| crystal | theory | remark | electron barrier [eV] |
|---|---|---|---|
| interface between NiP and GaN(101̄0) | ML-r²SCAN with HSE06 band edges | this method failed a lab check | 0.81 |
| interface between Ni₃Sb and Si(110) | ML-r²SCAN with HSE06 band edges | this method failed a lab check | 0.52 |
| interface between MgPd and AlGaN₂(0001) | ML-r²SCAN with HSE06 band edges | this method failed a lab check | 1.89 |
| interface between Hf₅Ge₃ and O-terminated diamond(111) | ML-r²SCAN with HSE06 band edges | this method failed a lab check | 3.31 |
| interface between Y₂C and SiGe(001) | ML-r²SCAN with HSE06 band edges | this method failed a lab check | 0.32 |
| interface between Pt₂Ge and SiGe(110) | ML-r²SCAN with HSE06 band edges | this method failed a lab check | 0.84 |
| Nb3In on GaP(001) | ML-r²SCAN with HSE06 band edges | this method failed a lab check | 1.09 |
| interface between ScNi₅ and GaN(0001̄) | ML-r²SCAN with HSE06 band edges | this method failed a lab check | 0.42 |